Rough figures, taken from calculations and perturbed at random.

In the approximate r2SCAN+rVV10 description of Al(111) (Fm-3m) on a HoRh(110) (Pm-3m) substrate, the work of separation is 2.57 J/m².
With the approximate r2SCAN+rVV10 functional, the work of separation for Pnma NiGe(001) on Pm-3m SrMnO3(100) (remark: this method failed a lab check: work of separation) works out to about 2.0 J/m².
For MoC(10-11) (P-6m2) on a TiGa3(001) (I4/mmm) substrate, the approximate r2SCAN+rVV10 work of separation is 4.0 J/m².
The approximate r2SCAN+rVV10 functional places the work of separation for Au(111) in contact with B-terminated VB2(0001) at about 2.27 J/m².
The approximate r2SCAN+rVV10 work of separation for Y2MoO6(010) (C2/c) on an AlN(11-20) (P6_3mc) substrate is 3.6 J/m².
The work of separation that approximate r2SCAN+rVV10 assigns to TaN(10-11) (P-6m2) on a CoB(110) (Pnma) substrate is about 4.84 J/m².
Checked the approximate r2SCAN+rVV10 work of separation for Zr5Ge3(10-10) (P6_3/mcm) on a LaAlO3(01-12) (R-3c) substrate (remark: this method failed a lab check: work of separation) and got 2.1 J/m².
Approximate r2SCAN+rVV10 work of separation for Rh(111) in contact with baddeleyite-structured ZrO2(111) (remark: this method failed a lab check: a work of adhesion's change between two substrates): about 1.99 J/m².
This section concerns I4/mmm SrGa4(101) on C2/m NbSb2(20-1), whose work of separation in approximate r2SCAN+rVV10 is 1.7 J/m².
Next is P4/nmm LaCuOSe(101) on P63mc GaN(10-10), where approximate r2SCAN+rVV10 puts the work of separation at about 0.82 J/m².
